amorphous Si57Sr33Al10 oxide | ML-r2SCAN+rVV10 (remark: a learned potential made the glass) | formation energy per atom -3.16 eV per atom
Sr3P14 (P21/c), O on P's site | ML-r2SCAN with HSE06 band edges (remark: further charges may be stable) | ε(0/+) − Ev 1.54 eV
GaV3O9 (C2/c, #15), (100)-oriented surface | an ML model of the study of adsorption in HSE06+D4 (starting from r2SCAN's structures) | energy of adsorption of H2O from the D4-corrected HSE06 hybrid functional -1.18 eV
a-Hf25.6Y4.8Ti3.8O65.9 | ML-r2SCAN+rVV10 (remark: a learned potential made the glass) | formation energy per atom -3.72 eV per atom
Nd2Mo3O12 (P-1, #2) | ML-DFT-r2SCAN | me* 7.1 m_e
PtIr on amorphous HfO2 | ML-DFT-r2SCAN (remark: a learned potential made the glass; this method failed a lab check) | effective workfunction Φ_eff 5.00 eV
a-Si19.5Sr14.8Al4.7O60.9 | ML-DFT-r2SCAN (remark: a learned potential made the glass) | formation energy per atom -3.14 eV per atom
BaSrAsPSe6 (F-43m, #216) | ML-DFT-r2SCAN | predicted band gap 0.87 eV
amorphous Hf/Ga-doped Ta2O5 (9 cation % Hf and 4 cation % Ga) | ML-r2SCAN+rVV10 (remark: a learned potential made the glass) | formation energy per atom -3.05 eV per atom
AlInGa2P4 (Fdd2, #43), In diffusion via vacancies, ion charge: 3, path: the easiest | ML-HSE06 on a learned potential's paths | barrier height for migration 1.70 eV
amorphous Lu-doped SiO2 (17 cation % Lu) | ML-r2SCAN with HSE06's shift (remark: a learned potential made the glass; this method failed a lab check) | predicted Tauc gap 6.64 eV
Lu3O4F (C2) | ML-DFT-r2SCAN | mh* 3.12 m_e